Estimates for ideal, clean interfaces

* Pmn21 Cu2HgSiS4(010) on Fm-3m Xe(111): ML-r2SCAN+rVV10 work of separation 0.18 J/m²
* Pm-3m TbZn(110) on P-43n Ag3PO4(110): ML-r2SCAN+rVV10 (remark: this method failed a lab check: work of separation) work of separation 3.11 J/m²
* Fm-3m NiSi2(110) covered by Pm-3m ZrRh3(100): ML-r2SCAN+rVV10 work of separation 4.46 J/m²
* I4/mcm Ta2Ni(101) covered by I4/mcm Fe2B(001): ML-r2SCAN+rVV10 work of separation 5 J/m²
* Pm-3n Nb3Ge(100) on Cmcm ScGe2(010): ML-r2SCAN+rVV10 work of separation 3.47 J/m²
* Pnma PdGe(101) on I4/mcm CuAl2(110): ML-r2SCAN+rVV10 work of separation 2.32 J/m²
* Fd-3m CoAl2O4(100) on P42/nmc ZrO2(001): ML-r2SCAN+rVV10 work of separation 2.33 J/m²
* P63mc CdBr2(0001) covered by P63/mmc Er(10-10): ML-r2SCAN+rVV10 (remark: this method failed a lab check: work of separation) work of separation 1.66 J/m²
* F-43m CdTe(100) covered by Fd-3m YPt2(111): ML-r2SCAN+rVV10 (remark: this method failed a lab check: work of separation) work of separation 2.03 J/m²
* film of RuAl(110) on RhSi(110): ML-r2SCAN+rVV10 (remark: this method has passed no lab check, and failed one on pairs that react) work of separation 3.59 J/m²
* P4/nmm BaHfN2(001) covered by Pnma PdSi(011): ML-r2SCAN+rVV10 (remark: this method failed a lab check: work of separation) work of separation 1.26 J/m²
* Fm-3m Cu(111) on Fmmm Cs2P3(100): ML-r2SCAN+rVV10 (remark: this method failed a lab check: work of separation) work of separation 0.91 J/m²
* Cmce KO(110) covered by Pmn21 Cu2MgSiS4(010): ML-r2SCAN+rVV10 work of separation 0.67 J/m²
* R-3m BaTiF6(11-20) covered by P-3m1 ZrS2(0001): ML-r2SCAN+rVV10 work of separation 0.19 J/m²
* Pnma ZrPtGe(100) covered by Fm-3m Co(110): ML-r2SCAN+rVV10 work of separation 4.36 J/m²
* Fm-3m Rh2P(111) on Pm-3m LiTl(110): ML-r2SCAN+rVV10 work of separation 2.07 J/m²